All results below come from a machine-learned surrogate that estimates what the named method would give; none is a calculation or measurement. Some random noise has been added.

Here the interfacial work of separation for the Ir(111)/ZnAl2O4(001) (spinel structure) stack with S at an areal density of 9.2 nm^-2 between the layers (remark: this method failed a lab check: a work of adhesion's change between two substrates) is given by surrogate r2SCAN+rVV10 as 0.45 J/m2.
According to surrogate HSE06, the pair dissociation energy (energy needed to split the neutral pair into isolated neutral defects) for the Cr interstitial immediately neighbouring La at a site normally held by Si in silicon equals about 1.84 eV.
System: Al at an interstitial site at the plane of contact between Sn and Ge(001) (remark: an idealized interface); functional: surrogate r2SCAN; bulk-to-interface segregation energy: -2.5 eV.
The short answer is that the surrogate HSE06 pair binding energy (neutral charge states, negative if unbound) for the nearest-neighbour pair of Te substituting for As and an interstitial Fe atom in AlAs is 0.3 eV.
For the solute segregation energy (energy with the dopant at its preferred interface site less that with it in the semiconductor) for the Hf5Ge3 (Mn5Si3 type)/Si(001) heterointerface hosting a single W interstitial (remark: an idealized interface), the surrogate r2SCAN value is about -2.6 eV.
For the nearest-neighbour configuration of a single As atom replacing S and a single Ta adatom in monolayer MoS2 (remark: all defects neutral), surrogate HSE06 gives the defect-pair binding energy as about 0.3 eV.
The entry for the interface between Ru(0001) and corundum-type In2O3(0001) containing N at a coverage of 0.38 ML (remark: this method failed a lab check: a work of adhesion's change between two substrates) records the surrogate r2SCAN+rVV10 relaxed work of adhesion as 0.89 J/m².
Evaluating the pair binding strength (energy by which the neutral pair lies below its separate neutral constituents) for the S_P substitutional defect adjacent to a single Si atom replacing In in zinc-blende InP with surrogate HSE06 gives 0.0 eV.
Density functional theory with surrogate HSE06 puts the pair binding energy (energy of the isolated neutral defects minus that of the neutral pair) for Cd occupying one Si site adjacent to the Co_Ge substitutional defect in SiGe at 0.4 eV.
Applied to a single Cr atom replacing Si and O at an interstitial site side by side in 4H-SiC (remark: all defects neutral), surrogate HSE06 gives the pair binding energy as 1.3 eV.
